Estimates only: a machine-learned model predicted what each named method would give, and no value below is a calculation or measurement. Some random noise has been added.

The ML-predicted r²SCAN functional places the interface segregation energy (referenced to the dopant inside the semiconductor, negative if the best interface site attracts it) for a single Ru interstitial at the interface between tungsten diboride and silicon(111) (remark: an idealized interface) at -2.7 eV.
For an extra Co atom between lattice sites at the interface that silicon(100) forms with divanadium carbide (remark: an idealized interface), the ML-predicted r²SCAN segregation energy (final minus initial energy as the dopant leaves the semiconductor interior for the best interface site) is -1.8 eV.
If ML-predicted r²SCAN is used for an interface between a-Al0.6Nd0.4O1.5 and silicon(100) containing a substitutional Sb atom (remark: an idealized interface; a learned potential made the glass), the resulting minimum segregation energy (interface minus semiconductor interior, at the most favourable site) is about -0.26 eV.
At the ML-predicted r²SCAN level, the interface segregation energy for the Na_i defect placed at the zirconium monogermanide-on-SiGe(100) interface (remark: an idealized interface) is about -2.16 eV.
The ML-predicted r²SCAN data give the segregation energy (negative when the best interface site is more stable than a site inside the semiconductor) for the calcium monosilicide/germanium(110) interface with an extra Sc atom between lattice sites (remark: an idealized interface) as -1.0 eV.
As for one Zn atom in place of a host Si atom at the SiGe(110) face beneath a layer of diplatinum silicide (remark: an idealized interface), the segregation energy per dopant atom with ML-predicted r²SCAN comes out at about -0.3 eV.
We report the ML-predicted r²SCAN segregation energy (final minus initial energy as the dopant leaves the semiconductor interior for the best interface site) for one Li atom in an interstitial position in the interfacial region of Ni3Sn4 (relaxed from COD 2106093)/silicon(100) (remark: an idealized interface) as -0.83 eV.
The entry for the a-HfO2/germanium(100) heterointerface hosting substitutional Bi on the Ge site (remark: an idealized interface; a learned potential made the glass) records the ML-predicted r²SCAN interface segregation energy (referenced to the dopant inside the semiconductor, negative if the best interface site attracts it) as about -0.39 eV.
Result for one Ru atom in an interstitial position at the interface between Ni3Ge and germanium(111) (remark: an idealized interface), ML-predicted r²SCAN level, best-site segregation energy (interface minus semiconductor interior): about -2.56 eV.
Next is substitutional Sn on the Si site at the interface of SiGe(100) with an overlayer of Hf5Sn3 (relaxed from COD 1523285) (remark: an idealized interface), where ML-predicted r²SCAN puts the dopant segregation energy (best interface site relative to the semiconductor interior, negative if the interface is preferred) at -0.5 eV.
System: the As_Ge substitutional defect at the interface of lanthanum monogermanide on germanium(100) (remark: an idealized interface); functional: ML-predicted r²SCAN; best-site segregation energy (interface minus semiconductor interior): -1.7 eV.
The value we adopt for the ML-predicted r²SCAN segregation energy (negative when the best interface site is more stable than a site inside the semiconductor) of the Se_Si substitutional defect at the interface that silicon(110) forms with tin (white tin) (remark: an idealized interface) is -1.9 eV.
The predicted interfacial segregation energy for the zirconium monosilicide/germanium(111) interface with the Ti interstitial (remark: an idealized interface), using ML-predicted r²SCAN, is about -3.2 eV.
We consider a single Na interstitial where europium disilicide (ThSi2 type) meets silicon(100) (remark: an idealized interface), for which the ML-predicted r²SCAN interfacial segregation energy is -2.2 eV.
Within ML-predicted r²SCAN, the interface segregation energy (lowest-energy interface site minus semiconductor bulk site) for a single Mg atom replacing Si at the SiGe(110) face beneath a layer of yttrium dodecaboride (remark: an idealized interface) comes to -0.29 eV.
